Estimated by a model fitted to DFT

| crystal | space group | system | functional | remark | result |
|---|---|---|---|---|---|
| 4H-SiC | - | (Ni(C) + Cu(Si)) complex | ML-predicted HSE | shallow levels aren't counted | transition level above valence band (0/-1) 1.41 eV |
| α-Al₂O₃ | No. 167 | (Y(Al) + Br(O)) complex | surrogate HSE | shallow levels aren't counted | transition level above valence band (+1/-1) 7.43 eV |
| quartz-type GeO₂ | - | (Ga(Ge) + Cu(Ge)) complex | ML-predicted HSE | shallow levels aren't counted | transition level above valence band (-2/-3) 4.25 eV |
| β-Ga2O3 | C2/m | Mo on Ga's site next to interstitial O | ML-HSE | shallow levels aren't counted | transition level above valence band (+1/0) 2.63 eV |
| AlN | - | (Ga(Al) + Fe(Al)) complex | surrogate HSE | shallow levels aren't counted | transition level above valence band (0/-1) 3.39 eV |
| monoclinic HfO₂ | No. 14 | (V(O) + As(O)) complex | surrogate HSE | shallow levels aren't counted | transition level above valence band (-2/-3) 5.59 eV |
| HfSiO4 | I41/amd | Zn on Hf's site next to interstitial Ni | ML-HSE | shallow levels aren't counted | transition level above valence band (0/-1) 3.47 eV |
| Si | - | vanadium at an interstitial site next to Li at an interstitial site | estimated HSE | shallow levels aren't counted | transition level above valence band (+2/+1) 0.53 eV |